Ho/β-Ga2O3 (-201) metal-semiconductor junction; ML-r²SCAN with HSE06 band edges (remark: this method failed a lab check; 4f levels left out); Schottky barrier height for electrons -0.2 eV
Yb (100) [Fm-3m]/C (100) [Fd-3m] Schottky contact; ML-r²SCAN+rVV10 with HSE06 band edges (remark: this method failed a lab check); Schottky barrier height for electrons 4.2 eV
Ca6Mn2ZnNiO12 (space group P-1); ML-r²SCAN+U; E_f -2.6 eV/atom
palladium sulfide (space group P4_2/m); ML-r²SCAN+rVV10; E_f -0.5 eV/atom
Li2Ca4SiTe3 (space group Pmmn), (110) slab; ML-DFT-r2SCAN; surface energy γ 0.5 J m⁻²
Ba3SiO5 (112) [I4/mcm]/SrTiO3 (110) [Pm-3m]; ML-r²SCAN+rVV10 (remark: this method failed a lab check); ideal work of separation 0.7 J m⁻²
F-43m AlSb(110) on P-3m1 CaMg2N2(0001); ML-r²SCAN+rVV10 (remark: this method failed a lab check); ideal work of separation 0.7 J m⁻²
Pa16Se7 (space group I-43m); ML-r²SCAN, quasi-harmonic to first order; αV/3 at 300 K (r2SCAN) 10 ppm/°C